Machine-learning estimates, not calculations

When Hf-site Mn paired with Hf-site Al in HfZrO₄ (hafnium zirconate) (Pc) (atomically ordered alloy) is calculated with ML-predicted HSE06 hybrid DFT, the binding energy (positive if they attract) (Al_Hf(-1) + Mn_Hf(-1) → Al_Hf–Mn_Hf(-2)) is 0.07 eV. When Mo on Ga's site next to a vacancy of O in β-Ga2O3 (C2/m) is calculated with surrogate HSE06 hybrid DFT, the binding energy (positive if they attract) (Mo_Ga(+1) + v_O(+2) → Mo_Ga–v_O(+3)) is -0.64 eV. We ran ML-HSE06 hybrid DFT on Li on Ga's site next to N on Ga's site in wurtzite GaN (P63mc) and found that its binding energy (positive if they attract) (Li_Ga(-2) + N_Ga(0) → Li_Ga–N_Ga(-2)) is 0.67 eV. We ran ML-estimated HSE06 hybrid DFT on N-site P paired with B-site Mg in h-boron nitride (P6₃/mmc) and found that its binding energy (positive if they attract) (Mg_B(+1) + P_N(+2) + h⁺ → Mg_B–P_N(+4)) is 4.26 eV. We ran ML-predicted HSE06 hybrid DFT on Hf-site Ta paired with Hf-site Sn in HfO₂ (hafnium dioxide) (Pca2₁) and found that its binding energy (positive if they attract) (Sn_Hf(-2) + Ta_Hf(-4) → Sn_Hf–Ta_Hf(-6)) is -0.74 eV. When an interstitial Cl atom paired with substitutional Ga in Si (elemental silicon) is calculated with estimated HSE06 hybrid DFT, the binding energy (positive if they attract) (between neutral defects) is 1.84 eV. We ran ML-HSE06 hybrid DFT on Lu on Si's site next to a vacancy of Si in zinc-blende SiGe (F-43m) (an ordered alloy) and found that its binding energy (positive if they attract) (between neutral defects) is 1.08 eV. When Al-site Mg paired with Al-site Mg in AlAs (aluminium arsenide) is calculated with surrogate HSE06 hybrid DFT, the binding energy (positive if they attract) (between neutral defects) is -0.06 eV. When W-site Re paired with W-site Mg in 2H-tungsten(IV) selenide is calculated with surrogate HSE06 hybrid DFT, the binding energy (positive if they attract) (Mg_W(0) + Re_W(+1) → Mg_W–Re_W(+1)) is 0.31 eV. When In-site Ti paired with Ga-site Ag in InGaZnO₄ (indium gallium zinc oxide) (P2/m) (atomically ordered alloy) is calculated with ML-estimated HSE06 hybrid DFT, the binding energy (positive if they attract) (Ag_Ga(0) + Ti_In(+1) → Ag_Ga–Ti_In(+1)) is 0.26 eV. When an interstitial Cr atom paired with Si-site P in 4H-carborundum is calculated with estimated HSE06 hybrid DFT, the binding energy (positive if they attract) (P_Si(+1) + Cr_i(+2) → P_Si–Cr_i(+3)) is -1.02 eV. We ran ML-predicted HSE06 hybrid DFT on As-site C paired with Ga-site Ba in GaAs (gallium(III) arsenide) and found that its binding energy (positive if they attract) (Ba_Ga(+1) + C_As(-1) → Ba_Ga–C_As(0)) is 0.82 eV. We ran estimated HSE06 hybrid DFT on a Mo vacancy paired with Mo-site Li in 2H-molybdenum(IV) sulfide (P6₃/mmc) and found that its binding energy (positive if they attract) (between neutral defects) is 2.1 eV. When an interstitial Cl atom paired with Al-site In in θ-aluminium oxide (C2/m) is calculated with ML-estimated HSE06 hybrid DFT, the binding energy (positive if they attract) (Fermi level at mid-gap) is 0.23 eV. When interstitial Cu next to interstitial Cu in alpha-quartz SiO2 (P3221) is calculated with ML-HSE06 hybrid DFT, the binding energy (positive if they attract) (Cu_i(-1) + Cu_i(+1) → Cu_i–Cu_i(0)) is 2.58 eV. When an interstitial Fe atom paired with Zr-site Ba in monoclinic zirconium oxide (P2₁/c) is calculated with ML-HSE06 hybrid DFT, the binding energy (positive if they attract) (between neutral defects) is 4.09 eV. When Ta on W's site next to interstitial Fe in 2H-WS2 (P63/mmc) is calculated with surrogate HSE06 hybrid DFT, the binding energy (positive if they attract) (Fermi level at mid-gap) is 0.69 eV. We ran surrogate HSE06 hybrid DFT on an interstitial Cl atom paired with a N antisite on the Al site in AlN (aluminium nitride) and found that its binding energy (positive if they attract) (N_Al(0) + Cl_i(+1) → N_Al–Cl_i(+1)) is 2.56 eV. When an interstitial Co atom paired with O-site Ga in bixbyite indium sesquioxide is calculated with ML-HSE06 hybrid DFT, the binding energy (positive if they attract) (Ga_O(+5) + Co_i(+3) → Ga_O–Co_i(+8)) is -2.94 eV. We ran estimated HSE06 hybrid DFT on Ba on In's site next to Li on In's site in zinc-blende InP (F-43m) and found that its binding energy (positive if they attract) (Fermi level at the conduction band's bottom) is -0.33 eV. When Si-site P paired with Si-site Mo in zircon-type hafnium orthosilicate is calculated with surrogate HSE06 hybrid DFT, the binding energy (positive if they attract) (between neutral defects) is 1.41 eV. When O-site Se paired with Sc-site P in cubic scandium(III) oxide is calculated with ML-estimated HSE06 hybrid DFT, the binding energy (positive if they attract) (P_Sc(+2) + Se_O(+4) → P_Sc–Se_O(+6)) is -0.34 eV. We ran surrogate HSE06 hybrid DFT on N-site S paired with N-site C in Si₂N₂O (disilicon dinitride oxide) (Cmc2₁) and found that its binding energy (positive if they attract) (between neutral defects) is 3.64 eV. We ran ML-predicted HSE06 hybrid DFT on an interstitial Co atom paired with substitutional Sb in Ge (germanium) and found that its binding energy (positive if they attract) (Fermi level at the conduction band's bottom) is -0.15 eV. When an interstitial Cu atom paired with Ca-site In in fluorite calcium difluoride is calculated with ML-estimated HSE06 hybrid DFT, the binding energy (positive if they attract) (In_Ca(-1) + Cu_i(+1) → In_Ca–Cu_i(0)) is 1.46 eV. When Be-site Ta paired with Be-site Sc in bromellite (beryllia) is calculated with ML-HSE06 hybrid DFT, the binding energy (positive if they attract) (Sc_Be(+1) + Ta_Be(+2) → Sc_Be–Ta_Be(+3)) is -1.16 eV. When an interstitial Co atom paired with Ga-site Si in GaSb (gallium(III) antimonide) is calculated with surrogate HSE06 hybrid DFT, the binding energy (positive if they attract) (Si_Ga(+1) + Co_i(+1) → Si_Ga–Co_i(+2)) is -0.26 eV. We ran surrogate HSE06 hybrid DFT on N on O's site next to Si on Ti's site in tetragonal SrTiO3 (I4/mcm) and found that its binding energy (positive if they attract) (N_O(+5) + Si_Ti(0) → N_O–Si_Ti(+5)) is 0.89 eV. When Al on Zn's site next to interstitial Li in wurtzite ZnO (P63mc) is calculated with estimated HSE06 hybrid DFT, the binding energy (positive if they attract) (Al_Zn(+1) + Li_i(+1) → Al_Zn–Li_i(+2)) is -0.59 eV.